Estimated by a model fitted to DFT

We ran estimated r²SCAN+rVV10 on the P6/mmm NdGa2(10-11)/Pnma ZrPtGe(100) interface and found that its work of separation (WoS) is 2.85 J m⁻².

We ran estimated r²SCAN+rVV10 on the C2/m CoGe(001)/F-43m GaAs(100) interface (remark: this method failed a lab check: work of separation) and found that its work of separation (WoS) is 2.67 J m⁻².

When the P63/mmc ZrNi3(10-10)/I41/amd Mo2N(100) interface is calculated with estimated r²SCAN+rVV10, the work of separation (WoS) is 3.89 J m⁻².

We ran estimated r²SCAN+rVV10 on the C2/m Pt3Si(110)/R-3m Bi2Se3(0001) interface (remark: this method failed a lab check: work of separation) and found that its work of separation (WoS) is 0.88 J m⁻².

When In(101) on top of TiAl-terminated Ti3AlC(001) (antiperovskite type) is calculated with estimated r²SCAN+rVV10 (remark: this method has passed no lab check, and failed one on pairs that react), the interfacial cleavage energy is 2.04 J m⁻².

We ran estimated r²SCAN+rVV10 on the Pm-3m Sc3InN(111)/Pmc21 AlInN2(010) [wurtzite (10-10)] interface (remark: this method failed a lab check: work of separation) and found that its work of separation (WoS) is 3.27 J m⁻².

We ran estimated r²SCAN+rVV10 on the P6/mmm NbB2(10-11)/Pa-3 PtAs2(110) interface (remark: this method failed a lab check: work of separation) and found that its work of separation (WoS) is 2.17 J m⁻².

When the P63/mmc Ti2InN(10-10)/I4/mmm TiH2(112) interface is calculated with estimated r²SCAN+rVV10, the work of separation (WoS) is 1.4 J m⁻².

When the I4/mmm ZrAl3(101)/Fm-3m Pd(110) interface is calculated with estimated r²SCAN+rVV10, the work of separation (WoS) is 5.18 J m⁻².

We ran estimated r²SCAN+rVV10 on the I4/mmm ZrAl3(101)/Fm-3m TiN(100) interface and found that its work of separation (WoS) is 1.76 J m⁻².

When Tl(0001) on top of LiNbO3(11−20) (lithium niobate type) is calculated with estimated r²SCAN+rVV10 (remark: this method failed a lab check: a work of adhesion's change between two substrates), the interfacial cleavage energy is 0.41 J m⁻².

When the Pm-3n Mo3Si(100)/P-6m2 WC(11-20) interface is calculated with estimated r²SCAN+rVV10, the work of separation (WoS) is 5.55 J m⁻².